Estimates, from a fitted model

For each compound: ML-estimated thermal conductivity [W/(m K)]; ML-estimated formation enthalpy [eV/atom]; ML-estimated Debye temperature [K]; ML-estimated highest phonon frequency [cm-1]; ML-estimated volume per atom [Å³]
rubidium palladium chloride (RbPdCl<sub>3</sub>): 1.2 -1.4 170 330 26.7
lithium beryllium thallium selenide (Li<sub>3</sub>BeTl<sub>3</sub>Se<sub>7</sub>): 0.74 -0.67 180 550 24.4
CdBOCl3: 1.1 -1.6 210 1100 20.9
cadmium manganese selenide (Cd<sub>0.3</sub>Mn<sub>0.7</sub>Se): 2.2 -0.78 190 220 25.6
gadolinium carbide (Gd<sub>4</sub>C<sub>7</sub>): 9 -0.32 360 1500 14.47
cesium phosphide (CsP<sub>5</sub>): 1.8 -0.31 170 580 28.6
Pm-3m KLaGe<sub>2</sub>S<sub>6</sub>: 1.0 -1.2 240 440 25.0
Mn<sub>3</sub>V<sub>4</sub>C<sub>3</sub>Br<sub>6</sub>O<sub>13</sub>: 2.3 -1.7 240 1400 17.46
Mn3Se6Ge2: 2.7 -0.60 200 310 23.2
potassium sodium telluride (KNa<sub>3</sub>Te<sub>2</sub>): 1.8 -1.1 200 160 33.0
R-3m BaCa2Co3H2O10: 2.5 -1.9 380 1600 11.85
ScSb<sub>2</sub>Pd<sub>3</sub>: 11 -0.79 210 220 18.52
Ce-Mo-Fe compound CeMo<sub>12</sub>Fe<sub>4</sub>: 13 0.00 350 320 15.32
cesium vanadium selenide (CsVSe<sub>2</sub>): 1.2 -1.1 150 310 30.2
cesium barium fluoride (CsBaF<sub>3</sub>): 1.5 -3.6 220 270 23.5
CaPS: 2.8 -1.5 360 450 22.1
I41/amd MgBi2O4: 2.2 -1.7 270 630 15.42
Zr2NiAs: 12 -1.0 360 270 17.52
Nb<sub>4</sub>AsTe<sub>4</sub>: 1.5 -0.62 240 280 23.8
Zn<sub>5</sub>Si<sub>2</sub>P<sub>6</sub>: 5.6 -0.38 420 470 18.66
iron cobalt gallium oxide (Fe<sub>6.3</sub>Co<sub>0.7</sub>GaO<sub>12</sub>): 6.4 -1.7 560 700 10.35
Al<sub>2</sub>Na<sub>5</sub>Ga<sub>4</sub>GeSb<sub>9</sub>: 1.3 -0.32 200 320 27.5
BiTe0.97Se0.03Br: 0.66 -0.44 140 160 34.0
ytterbium tungsten oxide (Yb<sub>2</sub>WO<sub>6</sub>): 3.6 -3.2 400 850 12.10